* Ni4La6O13 (I-43m), (310) surface, from the bulk band edges: ML-HSE VBM depth below vacuum 4.9 eV
* K3ThF7(2 0 -1) surface (Cm), from the bulk band edges: ML-r²SCAN VBM depth below vacuum 7.7 eV
* Ba2CaSO6(1 1 0) surface (Fm-3m), from the bulk band edges: ML-HSE VBM depth below vacuum 6.3 eV
* ZnScF5(01-12) surface (P-3m1), from the bulk band edges: ML-r²SCAN VBM depth below vacuum 9.4 eV
* K2O2(10-12) surface (P6_3/mmc), from the bulk band edges: ML-r²SCAN VBM depth below vacuum 2.6 eV
* CsSrTaO4(2 1 0) surface (Pnma), from the bulk band edges: ML-r²SCAN VBM depth below vacuum 6.1 eV
* CsLuO2 (I-42d), (100) surface, from the bulk band edges: ML-HSE VBM depth below vacuum 4.9 eV
* KLuSe2 (R-3m), (0001) surface, from the bulk band edges: ML-HSE VBM depth below vacuum 2.0 eV
* SrLi2GeS4(01-12) surface (P3_221), from the bulk band edges: ML-HSE VBM depth below vacuum 6.5 eV
* Sr8Mn3ZnO12(10-10) surface (P3), from the bulk band edges: ML-HSE VBM depth below vacuum 3.8 eV
* CdGaAlTe4(0 0 1) surface (Cmcm), from the bulk band edges: ML-r²SCAN VBM depth below vacuum 5.3 eV
* NiC8H12S4(1 1 0) surface (P-1), from the bulk band edges: ML-HSE VBM depth below vacuum 5.1 eV
* Tl2CeO3(3 1 -1) surface (C2/m), from the bulk band edges: ML-HSE VBM depth below vacuum 5.2 eV
* Ra2SrBN3(1 0 1) surface (P4/mmm), from the bulk band edges: ML-HSE VBM depth below vacuum 1.9 eV
* Cs2U2Te7(0 1 0) surface (C2/m), from the bulk band edges: ML-r²SCAN VBM depth below vacuum 4.2 eV
* ZrV2Cu2Te2MoO16(1 1 3) surface (P-1), from the bulk band edges: ML-r²SCAN VBM depth below vacuum 7.0 eV
* SmAlSF4 (P21/c), (10-2) surface, from the bulk band edges: ML-HSE (remark: 4f levels left out) VBM depth below vacuum 7.0 eV
* MgThSe3(1 1 1) surface (Cmcm), from the bulk band edges: ML-HSE VBM depth below vacuum 5.9 eV
* ScV3O9 (C2/c), (100) surface, from the bulk band edges: ML-r²SCAN VBM depth below vacuum 8.6 eV
* FeO(1 0 0) surface (C2/m), from the bulk band edges: ML-HSE VBM depth below vacuum 4.4 eV
* CsRbPbSn(1 0 1) surface (Pm), from the bulk band edges: ML-r²SCAN VBM depth below vacuum 2.2 eV
* Be5Al6O14 (P1), (11-2) surface, from the bulk band edges: ML-r²SCAN VBM depth below vacuum 7.6 eV
* ScSeO3(01-12) surface (R-3), from the bulk band edges: ML-r²SCAN VBM depth below vacuum 5.8 eV
* Ba3Mn2TcO9(10-11) surface (R-3m), from the bulk band edges: ML-HSE VBM depth below vacuum 3.9 eV
* SrCaZr2O6 (Pmc21), (010) surface, from the bulk band edges: ML-HSE VBM depth below vacuum 6.7 eV
* CdCrP2O7(1 0 0) surface (P2_1/c), from the bulk band edges: ML-r2SCAN+U VBM depth below vacuum 4.6 eV
* Hf2O(AsO4)2(1 0 -1) surface (C2/m), from the bulk band edges: ML-HSE VBM depth below vacuum 8.6 eV
* InAlP2(0 0 1) surface (P-4m2), from the bulk band edges: ML-HSE VBM depth below vacuum 5.1 eV
* La2Mo6S9(0 1 -2) surface (P-1), from the bulk band edges: ML-HSE VBM depth below vacuum 5.1 eV
* MgGa2SnAs4(0 0 1) surface (I-42m), from the bulk band edges: ML-r²SCAN VBM depth below vacuum 5.1 eV
* Ba2CrTaO6(1 1 1) surface (Fm-3m), from the bulk band edges: ML-r2SCAN+U VBM depth below vacuum 3.9 eV